Rough figures, taken from calculations and perturbed at random

Within approximate HSE06 hybrid DFT, a pair made of a Sn atom occupying a Hf lattice site and a Sr atom occupying a Hf lattice site in monoclinic HfO2 (P2_1/c) (remark: some electrons of Sn_Hf–Sr_Hf(-4) may be the host's own) is found to have a transition level above valence band (-2/-4) of 4.74 eV.

A pair made of antisite C on the Si sublattice and a S atom occupying a C lattice site in 4H-SiC was studied in approximate HSE06 hybrid DFT (remark: C_Si–S_C(+2) can rearrange into a lower defect; C_Si–S_C can rearrange into a lower defect), where its binding energy (positive if they attract) (C_Si(0) + S_C(+2) → C_Si–S_C(+2)) equals 0.78 eV.